Estimates for ideal, clean interfaces

Crystal & Method & Remark & W$_{sep}$ [J/m2] \\
\hline
Pnnm nickel diantimonide (101)/I4/mmm Ba$_4$As$_2$O(110) interface & surrogate r²SCAN+rVV10 & this method failed a lab check: work of separation & 0.74 \\